Estimates for ideal, clean interfaces

ML-estimated r2SCAN+rVV10 gives ZnSe (110) deposited on KTaO3 (110) an interfacial work of separation of 0.9 J m-2.

ML-estimated r2SCAN+rVV10 gives PbS (100) deposited on Ba2In2O5 (100) an interfacial work of separation of 0.97 J m-2.